Estimated by a model fitted to DFT

Q: What does estimated HSE06 give for Mg on Ge's site next to Zr on Ge's site in α-quartz GeO2 (space group P3121)?
A: The binding energy of the -1 complex is 0.54 eV.

Task: estimate the ML-predicted HSE06 result for Al on Ga's site next to Sr on Ga's site in zinc-blende GaAs (remark: shallow levels aren't counted).
Answer: 0/-1 ionization level above the VBM 0.15 eV

Q: What does ML-estimated HSE06 give for the Ag_C-Ba_C complex in 4H-SiC (space group P63mc)?
A: The defect-pair binding energy for Ag_C(0) + Ba_C(0) → Ag_C–Ba_C(0) is 2.22 eV.

Q: What does estimated HSE06 give for a single As atom replacing N immediately neighbouring interstitial Na in wurtzite GaN?
A: The binding energy (Fermi level at the valence band's top) is -0.13 eV.

Task: estimate the estimated HSE06 result for interstitial Be next to interstitial Co in InGaZnO4 (space group P2/m) (an ordered alloy).
Answer: complex binding energy for total charge +3 -0.54 eV

Q: What does ML-HSE06 give for Se on O's site next to Ta on Ga's site in monoclinic Ga2O3?
A: The binding energy (positive if they attract) (Fermi level at the conduction band's bottom) is 0.09 eV.

Q: What does ML-estimated HSE06 give for the nearest-neighbour pair of a single Mn interstitial and the Fe interstitial in monoclinic ZrO2?
A: The binding energy of the +3 complex is -0.04 eV.

Task: estimate the surrogate HSE06 result for B on Hf's site next to Fe on Zr's site in Hf0.5Zr0.5O2 in hafnia's polar orthorhombic form, with Hf and Zr in alternate (001) planes.
Answer: reaction energy gain for B_Hf(-1) + Fe_Zr(-2) → B_Hf–Fe_Zr(-3) 0.09 eV

Q: What does estimated r2SCAN give for interstitially diffusing Re in the 0 charge state in silicon?
A: The migration energy is 1.57 eV.

Task: estimate the ML-predicted HSE06 result for In on Hf's site next to interstitial N in monoclinic HfO2 (remark: shallow levels aren't counted).
Answer: transition level above valence band (+1/0) 2.34 eV

Task: estimate the surrogate HSE06 result for Re on Cd moving with a neighbouring V_Cd in charge state -3 in CdTe (space group F-43m) (zinc-blende).
Answer: migration barrier 1.63 eV

Task: estimate the ML-estimated r2SCAN result for Si(i) carrying total charge +2 in GaP (space group F-43m) (zinc-blende).
Answer: hopping barrier for long-range diffusion 1.24 eV

Q: What does surrogate HSE06 give for the B_Si-Hf_Si complex in low quartz (SiO2)?
A: The binding energy (positive if they attract) (B_Si(-1) + Hf_Si(0) → B_Si–Hf_Si(-1)) is 0.31 eV.

Task: estimate the ML-predicted HSE06 result for Cd on the Si site paired with a H_i interstitial in zircon, ZrSiO4.
Answer: complex binding energy for total charge +2 0.33 eV

Task: estimate the surrogate HSE06 result for N on O's site next to Si on Ti's site in anatase TiO2 (space group I41/amd).
Answer: complex binding energy for total charge -1 0.11 eV

Q: What does ML-estimated HSE06 give for a zinc atom occupying a sulfur site beside copper replacing a zinc atom in zinc-blende ZnS?
A: The charge-neutral pair binding energy is 2.34 eV.

Task: estimate the ML-HSE06 result for a complex of La replacing a Zn atom and substitutional Ti on the Zn sublattice in zinc-blende ZnSe (space group F-43m).
Answer: pair binding energy (La_Zn(+1) + Ti_Zn(+2) → La_Zn–Ti_Zn(+3)) -0.52 eV

Q: What does ML-r2SCAN give for Fe interstitial carrying total charge +2 in Si3N4 (space group P63/m) (β-phase)?
A: The diffusion barrier is 0.35 eV.

Q: What does estimated HSE06 give for the Sc_Hf-V_Hf complex in HfSiO4 (space group I41/amd)?
A: The fixed-charge binding energy for Sc_Hf(-1) + v_Hf(0) → Sc_Hf–v_Hf(-1) is 0.07 eV.

Q: What does estimated HSE06 give for Fe at an Al site paired with a vacancy on the Al site in theta-Al2O3 (remark: shallow levels aren't counted)?
A: The +2/+1 level, VBM-referenced is 0.22 eV.

Q: What does ML-estimated HSE06 give for a Be interstitial paired with a Ni interstitial in 2H-AlN?
A: The binding energy (positive if they attract) (Be_i(+2) + Ni_i(0) → Be_i–Ni_i(+2)) is 0.43 eV.

Q: What does estimated HSE06 give for the 1NN complex of the N monovacancy with substitutional I on the N site in cubic BN?
A: The energy released by the reaction I_N(+2) + v_N(+1) → I_N–v_N(+3) is -0.44 eV.

Task: estimate the estimated HSE06 result for a vacancy on the W site beside substitutional In on the W sublattice in 2H-WSe2.
Answer: neutral complex dissociation energy 1.24 eV

Q: What does estimated r2SCAN give for In substituting Ta and migrating via a Ta vacancy in bcc Ta?
A: The activation energy for migration is 1 eV.

Task: estimate the ML-r2SCAN result for vacancy-assisted O on As sites (with V_As) in charge state +2 in zinc-blende AlAs.
Answer: hopping barrier for long-range diffusion 2.51 eV

Q: What does ML-HSE06 give for substitutional S on the O site adjacent to substitutional W on the In site in bixbyite In2O3 (remark: shallow levels aren't counted)?
A: The (+7/+5) level measured from the valence band maximum is 0.06 eV.

Q: What does surrogate HSE06 give for a complex of Sn on the Zn sublattice and a single Ti atom replacing Zn at nearest-neighbour separation in wurtzite ZnO?
A: The binding energy (attraction positive) for Sn_Zn(+1) + Ti_Zn(+1) → Sn_Zn–Ti_Zn(+2) is 0.05 eV.

Q: What does ML-estimated HSE06 give for a nearest-neighbor pair of a lithium atom occupying an yttrium site and chlorine at an oxygen site in cubic Y2O3?
A: The energy gain upon Cl_O(+1) + Li_Y(-2) → Cl_O–Li_Y(-1) is 1.89 eV.

Q: What does estimated HSE06 give for the interstitial Ta atom carrying total charge +1 in GaSb (zinc-blende)?
A: The migration enthalpy is 1.42 eV.

Q: What does surrogate HSE06 give for a complex of Na in place of one B atom and a Nb atom occupying a B site in c-BAs?
A: The binding energy in the neutral charge state is 1.85 eV.